Values estimated by a neural network (not calculations):

With ML-r2SCAN+U, we obtain for GaLaMoO6 (Pnma, orthorhombic) a modulus of elasticity in shear of 70 GPa.
Calculations on the Sr2NiCu (11-20) surface (R3m, rhombohedral) with ML-r2SCAN+rVV10 yield a work function of 2.70 eV.
With ML-HSE06 hybrid DFT, we obtain for RbCrVI6 (P312) an estimated bandgap of 1.60 eV.
With ML-r2SCAN meta-GGA, we obtain for a film of Nb2Se on AlSb(110) an energy per unit interface area of 0.47 J m⁻².